Estimates for ideal, clean interfaces

orthorhombic BaPd(111) on tetragonal Ni₃P(100) / ML-predicted r2SCAN+rVV10 / separation work 2.32 J/m²
hexagonal NbAu₂(10-10) on face-centered cubic Au(100) / ML-predicted r2SCAN+rVV10 / separation work 3.91 J/m²